Machine-learning estimates, not calculations

formula  method  work of separation (WoS) [J/m²]
I41/amd Mg2NF(001)/Fm-3m Li2Te(111) interface  surrogate r2SCAN+rVV10  0.5
Fm-3m Ag(100)/I4/mcm Ir3Si(001) interface  surrogate r2SCAN+rVV10  3